Within ML-DFT (r2SCAN), a dilute Pt solute in Zr (space group Fm-3m) is found to have an enthalpy of solution from the pure element of -1.59 eV.